A fitted model's guesses for real and hypothetical materials (not first-principles results):

At the ML-r2SCAN+rVV10 with HSE06 band edges level, the Sb$_{2}$S$_{3}$ (101) (Pnma)/ZnSnF$_{6}$ (01$\bar{1}$2) (R$\bar{3}$) interface shows a valence offset (film less substrate) of 4.90 eV.
According to ML-r2SCAN with HSE06 band edges, ZrNi$_{2}$Si$_{2}$/GaN (0001) (remark: this method failed a lab check) has an electron barrier of 0.47 eV.
According to ML-DFT-r2SCAN, a (061) slab of NiGa (Cmcm) has a work function of 4.69 eV.
At the ML-DFT-r2SCAN level, RhPd$_{2}$Zn$_{5}$ (I4/mmm) shows a plasma frequency of 5.63 eV.
At the ML-r2SCAN+rVV10 level, a neutral As-site vacancy in CuSeAs$_{2}$ (I$\bar{4}$2d) (μ_As at the As-rich limit) shows a defect formation energy of 0.85 eV.
At the ML model of a learned potential level, amorphous scandium aluminum lanthanum silicon oxide (Sc$_{0.39}$Al$_{0.35}$La$_{0.16}$Si$_{0.1}$O$_{1.55}$) shows a density of 3.94 g/cm³.
At the ML-DFT-r2SCAN level, Mn$_{2}$Pd$_{5}$Au (Pbam) shows a plasma energy in r2SCAN of 5.00 eV.
According to ML-DFT-r2SCAN, TiRu/diamond (001) has an interface energy of 3.78 J/m².
At the ML-DFT-r2SCAN level, amorphous Zn66In16Si11Sb7 oxide (remark: a learned potential made the glass) shows a static dielectric constant of 12.6.
According to ML-r2SCAN+U, Ni$_{3}$TiO$_{5}$ (C2/m) (absolute temperature 300 K) has an isotopically pure lattice thermal conductivity of 11.4 W/(m K).
According to ML-r2SCAN+rVV10, amorphous S53Sn47 oxide (remark: a learned potential made the glass) has a formation energy of -1.76 eV/atom.
According to ML-r2SCAN with HSE06's shift, amorphous silicon barium lanthanum oxide (Si$_{0.57}$Ba$_{0.38}$La$_{0.05}$O$_{1.595}$) (remark: a learned potential made the glass; this method failed a lab check) has a predicted Tauc gap of 6.13 eV.
At the ML-r2SCAN+rVV10 with HSE06 band edges level, the SrSe (100) (Fm$\bar{3}$m)/Bi$_{4}$Ge$_{3}$O$_{12}$ (100) (I$\bar{4}$3d) interface shows a valence offset (film less substrate) of 1.88 eV.
According to ML-r2SCAN+rVV10 with HSE06 band edges, the Mo$_{3}$B$_{2}$ (201) (P4/mbm)/InP (110) (F$\bar{4}$3m) interface (remark: this method failed a lab check) has an electron barrier of 0.17 eV.
At the ML-DFT-r2SCAN level, Fr$_{4}$HfAs$_{2}$P$_{2}$PbS$_{12}$ (P$\bar{1}$) shows an electronic permittivity by r2SCAN of 4.74.
At the ML-DFT-r2SCAN level, LiAsP2O7 (C2) (remark: without LO-TO splitting) shows a top optical phonon of 1189 cm-1.